# Estimates from a network trained on simulations for known or invented materials

We ran ML-r²SCAN on In and Ti on each other's sites in Ti3InC2 (P63/mmc) (charge: 0) and found that its site-exchange energy for two neighboring atoms is 4.7 eV.
We ran ML-r²SCAN on trigonal cesium potassium palladium fluoride CsKPdF6 (P3m1, #156) and found that its estimated electronic band gap is 2.8 eV.
When CuPd (110) in contact with B2O3 (01−11) (trigonal boria structure) is calculated with ML-r2SCAN+rVV10 with HSE06 band edges, the φBn is 3.5 eV.
We ran ML-r2SCAN+rVV10 on P-3m1 Ta2C(0001) on Fm-3m Ag(111) (remark: this method failed a lab check) and found that its separation work is 3.4 J m⁻².